Estimates, from a fitted model

Columns: ML-estimated volume per atom [Å^3]; ML-estimated thermal conductivity [W/mK]; ML-estimated Debye θ [K]
Ba1 Pt2 Ru2 = 19.5, 12.5, 205
Ba3 Dy6 O19 Pt2 Sr3 = 14.7, 1.36, 380
YbTb0.1Gd1.9ClO4 = 15.9, 3.08, 323
Cd3PSe2I3Cl2 = 31, 0.464, 137
Br4 Cd1 Na2 = 29, 0.78, 157
ZnBiPO5 = 12.9, 1.60, 351
Ga3 K18 La1 P10 = 31, 0.93, 230
Bi1 Ho1 O5 Si1 = 13.2, 1.98, 382
Se3 Sr1 V1 = 23, 0.57, 204
EuSeBr = 28, 1.43, 175
Sb2PF3 (C2/m) = 21, 1.83, 168
C3 S9 Sc2 = 23, 3.38, 243
Ba1 Cl2 O6 = 16.2, 1.56, 234
Pd9Cu3O5 = 12.8, 7.1, 243
PrYGe (I4/mmm) = 27, 4.18, 265
As8 Hf1 O18 = 14.5, 2.16, 295